Estimates, from a fitted model

# ML-estimated band gap [electron-volts]; ML-estimated static relative permittivity
Sr<sub>2</sub>WO<sub>4.5</sub>Se<sub>0.5</sub> = 2.6 15.8
Bi<sub>1.3</sub>Ta<sub>0.7</sub>SI<sub>2</sub>O<sub>11</sub> = 3.5 24.8
AlSn<sub>0.05</sub>Ge<sub>0.95</sub>O<sub>3</sub> = 5.1 8.8
KTmMo2O9 = 3.5 9.3
NaCd2GaSe4 = 2.2 9.2
La1.8Ce0.2Ge2Se7 = 1.6 13.9
Sr<sub>4</sub>Ga<sub>2</sub>As<sub>4</sub>O = 1.1 16.3
As<sub>2</sub>Pb<sub>3</sub>S<sub>8</sub> = 1.9 30.4
Sr<sub>2</sub>ZnSeO<sub>6</sub> = 3.8 15.0
Mg<sub>1.8</sub>Co<sub>0.2</sub>GeO<sub>4</sub> (Pnma, No. 62) = 4.4 7.8
In<sub>0.6368</sub>Y<sub>0.1592</sub>Sc<sub>0.199</sub>Eu<sub>0.005</sub>PO<sub>4</sub> = 5.0 8.3
K5HS3 = 3.0 6.9
La<sub>3</sub>W<sub>4</sub>O<sub>16</sub>F = 4.1 15.2
Al2PdO4 (Fd-3m) = 2.2 8.6
Li2NiHf3S8 = 1.3 19.5
Mg0.81Ni0.19O = 4.5 9.5